Note: every value here is a machine-learned estimate of the named method's result; none was calculated or measured. Some random noise has been added.

For reference, the surrogate HSE06 neutral-pair binding energy for a single Nb interstitial next to the Ca-on-Si substitution in Si (Fd-3m) is 2.74 eV.
With surrogate HSE06, the incremental binding energy (separate cluster and interstitial minus the combined complex, all neutral) for a vacancy with two P on neighbouring lattice sites in Ge after capturing Mo at an interstitial site is 3.4 eV.
The surrogate r2SCAN+rVV10 number for the film-substrate work of separation (including relaxation, with the impurity remaining on the surface where it is more stable) of Bi(0001) on GaN(10-10) (wurtzite structure) with N at a coverage of 1.86 ML between them (remark: this method failed its lab check) is 0.4 J/m2.
Going by surrogate r2SCAN, the segregation energy per atom (most stable interface position minus a position inside the semiconductor) for Mo at an interstitial site at the interface of Ge(111) with an overlayer of Nb5Si3 (remark: an idealized interface) should be -3.00 eV.
The entry for an extra vanadium atom between lattice sites placed at the Pd2Si-on-Ge(111) interface (remark: an idealized interface) records the surrogate r2SCAN bulk-to-interface transfer energy (dopant energy at the best interface site minus that in the semiconductor) as -3.01 eV.
In the case of the nearest-neighbour configuration of interstitial Ti and Se at a site normally held by O in Si2N2O, the binding energy (cost of moving the two defects far apart, all species neutral) from surrogate HSE06 is 0.6 eV.
The predicted work of separation (relaxed separated slabs minus the joined interface, per unit area, with the impurity on its preferred side) for the Pd(111)/OsO2(110) (rutile structure) interface with S at 0.40 monolayer coverage (remark: not checked against measurements), using surrogate r2SCAN, is 1.4 J/m2.
The entry for a single Ni interstitial at the junction of TaN and Ge(001) (remark: an idealized interface) records the surrogate r2SCAN best-site segregation energy as -1.6 eV.
With exchange and correlation described by surrogate HSE06, the neutral binding energy (referenced to the two isolated neutral defects, positive if pairing is favoured) for substitutional As on the Si site next to the Si monovacancy in 4H-SiC is 2.5 eV.
